Approximate values: calculated results with some random noise added.

The short answer is that the approximate r2SCAN dopant segregation energy (interface minus Ge bulk) for the GaAs/Ge(001) heterojunction with Cu incorporated interstitially at the interface (0.78·10¹⁴ at./cm²) (remark: another sort of site lies lower) is about -0.07 eV.
[approximate HSE06] The E_bind (positive = bound) for Fermi level at the conduction band minimum for As on Si's site next to interstitial F in 4H-SiC (P63mc) is about 0.64 eV.
With the approximate HSE06 functional, the E_bind (positive = bound) for Fermi level in the middle of the gap for a complex of Mg-site Sc and Mg-site Sc (Sc_Mg–Sc_Mg) in MgO (magnesium oxide) works out to -0.36 eV.
For a system consisting of the Au impurity in Pt at T = 500 K, the approximate r2SCAN lowest site segregation energy ΔE_seg is about -0.34 eV.
For reference, the approximate dielectric-dependent hybrid + spin-orbit coupling CBM of Ca0.5Pb0.5SnO3 relative to K0.5Ag0.5TaO3 for K0.5Ag0.5TaO3/Ca0.5Pb0.5SnO3 on Ca0.5Pb0.5SnO3(001) (remark: this method failed a lab check: barrier for electrons) is about 0.45 eV.
For selenium occupying the arsenic site at the boundary between the AlAs layer and the underlying GaAs(001) (1.56·10¹⁴ at./cm²), the approximate HSE06 interface segregation energy with respect to a bulk-like site in AlAs is 0.1 eV.
